Values estimated by a neural network for real and hypothetical materials (not first-principles results):

ML-r2SCAN+rVV10 run on amorphous Al71Ni29 oxynitride with 36% N (remark: a learned potential made the glass) finished: density = 3.65 g/cm³
ML-r2SCAN+rVV10 run on glassy Si0.72Ca0.28O1.72 (remark: a learned potential made the glass) finished: density = 2.55 g/cm³
ML-r2SCAN+rVV10 run on glassy Zr0.34Hf0.33Ga0.24Ge0.09O1.88 (remark: a learned potential made the glass) finished: density = 6.68 g/cm³
ML-DFT-r2SCAN run on amorphous La22Co29Fe49 (remark: a learned potential made the glass) finished: density = 7.20 g/cm³